Estimates for ideal, clean interfaces

antiperovskite Sr3BiN (110) grown on monoclinic ScTaO4 (110) by surrogate r2SCAN+rVV10 => separation work 1.28 J m⁻²
interface between Rh (001) and baddeleyite-type ZrO2 (111) by surrogate r2SCAN+rVV10 (remark: this method failed a lab check: a work of adhesion's change between two substrates) => ideal work of separation (W_sep) 1.62 J m⁻²
orthorhombic Cr3C2 (001) grown on scheelite-type SrZnF4 (001) by surrogate r2SCAN+rVV10 (remark: this method failed a lab check: work of separation) => separation work 1.36 J m⁻²
hexagonal NbN (10-11) grown on hexagonal Hf (0001) by surrogate r2SCAN+rVV10 => separation work 4.12 J m⁻²
Pnma Sb2Se3(100) on P63/mmc LaSeF(10-12) by surrogate r2SCAN+rVV10 => separation work 0.4 J m⁻²
hexagonal Pt2Si3 (0001) grown on monoclinic Ni3Sn4 (20-1) by surrogate r2SCAN+rVV10 => separation work 2.37 J m⁻²
cubic VN (100) grown on orthorhombic PtGe (011) by surrogate r2SCAN+rVV10 => separation work 1.38 J m⁻²
rhombohedral PdCoO2 (0001) grown on TaN (10-11) (P-6m2) by surrogate r2SCAN+rVV10 => separation work 5.56 J m⁻²